Q: What does ML-DFT (r2SCAN) give for Nb-Mg-Al-P-O glass (cation ratio Nb:Mg:Al:P = 66:14:12:8) (remark: a learned potential made the glass)?
A: The static relative permittivity ε_r is 16.8.